| formula | space group | case | theory | remark | result |
|---|---|---|---|---|---|
| Ba2MgZnSeS2O | #2 | neutral vacant Ba site, barium chemical potential at its upper limit | ML-r2SCAN meta-GGA | - | E_form 7.36 eV |
| Ba7SrSn4O12(10-1) surface | #1 | - | ML-r2SCAN meta-GGA | - | ionization potential 3.08 eV |
| LaYSe3 | Pnma | - | ML-HSE06 hybrid DFT | - | estimated E_gap 1.20 eV |
| DyScS3(121) surface | #62 | - | ML-r2SCAN meta-GGA | 4f levels left out | ionization potential 6.24 eV |
| CdFe(SO4)2 | C2/m | (31-1) surface | ML-r2SCAN meta-GGA | - | ionization potential 5.32 eV |
| aluminum antimonate | #65 | - | ML-r²SCAN, quasi-harmonic to first order | - | αV/3 at 300 K (r2SCAN) 4.6 ppm/°C |
| Ba2SeO5 | #15 | - | ML-r2SCAN meta-GGA | - | shear modulus 27.3 GPa |
| glassy YAlTeTiOx (Y:Al:Te:Ti = 45:37:13:5) | - | - | an ML model of a learned potential | - | mass density (ρ) 4.40 g/cm³ |
| GaPTeSe3 | #1 | - | ML-r²SCAN+rVV10 | - | effective mass of a hole (m*h) 0.69 m0 |
| TaIr3/4H-SiC(0001) interface | - | - | ML-r²SCAN with HSE06 band edges | this method failed a lab check | n-type Schottky barrier height 1.86 eV |
| glassy Sr-Ge-O-N (cation ratio Sr:Ge = 59:41, N/(N+O) = 0.06) | - | - | ML-r2SCAN meta-GGA | a learned potential made the glass | estimated electronic band gap taking tail states into account 3.20 eV |
| Cs2Cu2In2Te5 | #14 | - | ML-r²SCAN+rVV10 | - | effective mass of a hole (m*h) 1.30 m0 |